{"compound": "Pr₂Ge₂O₇", "space_group": "Fd3̄m, No. 227", "system": "oxygen vacancy migration, ion charge: -2, path: the easiest", "method": "ML-HSE06 on a learned potential's paths", "diffusion barrier [eV]": 0.7}
{"compound": "HfSi", "space_group": "Pnma, No. 62", "system": "silicon vacancy migration, path: the easiest", "method": "ML-r2SCAN on a learned potential's paths", "diffusion barrier [eV]": 0.9}